Estimated by a model fitted to DFT

According to surrogate r2SCAN+rVV10, PbS(100) (Fm-3m) with a NiB(110) (Cmcm) overlayer (remark: this method failed a lab check: work of separation) has a work of separation W_sep of 1.43 J/m². At the surrogate r2SCAN+rVV10 level, CuGaSe2(110) (I-42d) with a NiSi2(110) (Fm-3m) overlayer (remark: this method failed a lab check: work of separation) shows a work of separation W_sep of 1.24 J/m². According to surrogate r2SCAN+rVV10, MgAl2C2(10-11) (P-3m1) with a FePt(001) (P4/mmm) overlayer (remark: this method failed a lab check: work of separation) has a work of separation W_sep of 2.13 J/m². At the surrogate r2SCAN+rVV10 level, HfSiS(001) (P4/nmm) with an YPt2(110) (Fd-3m) overlayer shows a work of separation W_sep of 1.2 J/m². According to surrogate r2SCAN+rVV10, Sc(0001) on WO2(100) (tugarinovite structure) (remark: this method has passed no lab check, and failed one on pairs that react) has a work of separation W_sep of 3.31 J/m². At the surrogate r2SCAN+rVV10 level, BaAl2Te4(100) (P4/nbm) with a TiSb2(101) (I4/mcm) overlayer (remark: this method failed a lab check: work of separation) shows a work of separation W_sep of 0.56 J/m². According to surrogate r2SCAN+rVV10, the BN(110) (zinc blende type)/Cu3Au(111) interface (remark: this method failed its lab check) has a work of separation W_sep of 1.14 J/m². According to surrogate r2SCAN+rVV10, NdCd(100) (Pm-3m) with a NbGa3(101) (I4/mmm) overlayer has a work of separation W_sep of 2.98 J/m².